Surrogate-model predictions for possibly hypothetical materials.

When interstitial H in Ga2Si2O7 [P21/c] (in the growth that favours it most) is calculated with ML-r²SCAN with HSE06 band edges (remark: further charges may be stable), the charge-state +1 formation energy (EF at the VB maximum) is -2.4 eV.

When Fe3PtC [Pm-3m] is calculated with ML-r2SCAN, the highest phonon frequency ω_max is 742 cm⁻¹.

When Ca5RhAg4 [#123] is calculated with ML-r2SCAN, the minimum unscreened plasma energy over polarizations is 5.0 eV.

We ran ML-r²SCAN+rVV10 on the interface between TiN (001) and BaO (110) (remark: this method failed a lab check) and found that its effective work of adhesion min(W_sep, 2γ_metal) is 1.2 J/m^2.

We ran ML-r2SCAN on Ti6Au5Ga [#2] and found that its single-crystal elastic constant C66 is 68 GPa.

We ran ML-r²SCAN+rVV10 and r²SCAN on AgIn5S8 [P-42m] and found that its highest shear-mode piezoelectric charge coefficient is 16 pC/N.

We ran ML-r²SCAN+rVV10 shifted to the HSE06 gap on C6H10O3 [P-1] and found that its direct-transition absorption onset at α = 1 × 10⁴ cm⁻¹ is 6.7 eV.

When BaBiO(AlO3) [#12] is calculated with ML-r2SCAN, the vibrational free energy at 298 K is 21 meV per atom.